A fitted model's guesses for materials that may not exist

Nb3Ge deposited on InAlP2(001) / ML-r2SCAN / interface energy: 0.1 J/m^2
PtPb4 deposited on GaN(0001) / ML-r2SCAN / interface energy: 1.5 J/m^2
Ag3In deposited on AlP(110) / ML-r2SCAN / interface energy: 1.0 J/m^2
ScB12 on CdTe(110) / ML-r2SCAN / interface energy: 1.7 J/m^2